Machine-learning estimates, not calculations

Task: estimate the estimated r2SCAN result for interstitially diffusing Ti carrying total charge +1 in ZrSiO4 (zircon-type).
Answer: migration energy 0.78 eV

Q: What does estimated r2SCAN give for the +1 state of interstitial Mn atoms in InGaZnO4 (ordered crystalline)?
A: The hopping barrier for long-range diffusion is 0.58 eV.

Task: estimate the ML-estimated r2SCAN result for the +1 state of N atom at an interstitial site in HfO2 (polar orthorhombic).
Answer: activation energy for migration 1.28 eV

Q: What does estimated r2SCAN give for diffusing Y interstitials with charge +1 in θ-Al2O3?
A: The diffusion barrier is 1.21 eV.

Task: estimate the ML-estimated r2SCAN result for interstitial Sb diffusion in YF3 (Pnma) (orthorhombic, charge +5).
Answer: kinetic barrier to long-range diffusion 2.42 eV

Q: What does surrogate HSE06 give for the F interstitial in charge state +1 in MoS2 (bulk 2H)?
A: The kinetic barrier to long-range diffusion is 1.57 eV.

Q: What does estimated r2SCAN give for Nb atom at an interstitial site carrying total charge +2 in BAs (zinc-blende)?
A: The migration enthalpy is 2.9 eV.

Task: estimate the ML-predicted r2SCAN result for sulfur migration by the vacancy mechanism in ZrO2 (P42/nmc) (tetragonal, on O's site, paired with a vacancy of O, charge 0).
Answer: long-range migration barrier 2.58 eV

Q: What does estimated r2SCAN give for vacancy-assisted Cd on Si sites (with V_Si) [-1] in SiC (4H)?
A: The kinetic barrier to long-range diffusion is 3.71 eV.

Task: estimate the surrogate r2SCAN result for Au interstitial with charge +1 in GaSb (F-43m) (zinc-blende).
Answer: hopping barrier for long-range diffusion 0.35 eV

Q: What does surrogate r2SCAN give for interstitial Au atoms, q = +2 in hafnon, HfSiO4?
A: The migration energy is 0.52 eV.

Task: estimate the ML-estimated r2SCAN result for Mg(i)(0) in wurtzite AlN.
Answer: hopping barrier for long-range diffusion 1.3 eV

Task: estimate the ML-r2SCAN result for migration of interstitial Zn in AlAs (F-43m) (zinc-blende, charge +2).
Answer: activation energy for migration 0.67 eV

Task: estimate the surrogate r2SCAN result for Sn_C–V_C pair in TiC (Fm-3m) (rock-salt).
Answer: migration barrier 5.37 eV

Q: What does ML-r2SCAN give for Ca migration by the vacancy mechanism in TiSi2 (Fddd) (C54, on Si's site, paired with a vacancy of Si)?
A: The migration barrier is 1.76 eV.

Q: What does ML-estimated r2SCAN give for Sn_Zn with a neighbouring V_Zn [0] in zinc-blende ZnTe?
A: The energy barrier for diffusion (excluding formation) is 1.51 eV.

Q: What does ML-r2SCAN give for the -2 state of C_i in GaP (zinc-blende)?
A: The migration barrier is 1.12 eV.

Task: estimate the ML-estimated r2SCAN result for P_O + V_O complex carrying total charge +1 in ZnO (wurtzite).
Answer: activation energy for migration 1.76 eV

Q: What does ML-r2SCAN give for Cl atom at an interstitial site in the -1 charge state in Y2O3 (Ia-3) (bixbyite)?
A: The kinetic barrier to long-range diffusion is 1.58 eV.

Task: estimate the ML-HSE06 result for Ge in interstitial configuration [+1] in ZnSe (F-43m) (zinc-blende).
Answer: hopping barrier for long-range diffusion 0.71 eV

Task: estimate the ML-predicted HSE06 result for C migration by the vacancy mechanism in Ge (Fd-3m) (diamond-cubic, on Ge's site, paired with a vacancy of Ge, charge +1).
Answer: energy barrier for diffusion (excluding formation) 2.36 eV

Q: What does ML-predicted r2SCAN give for the As_Ni–V_Ni complex in fluorite-type NiSi2?
A: The long-range migration barrier is 2.98 eV.

Task: estimate the estimated r2SCAN result for the interstitial Mn atom in charge state 0 in β-Ga2O3.
Answer: migration barrier 0.09 eV

Q: What does ML-HSE06 give for the -1 state of Ga substituting Be and migrating via a Be vacancy in BeO (wurtzite)?
A: The migration barrier is 2.27 eV.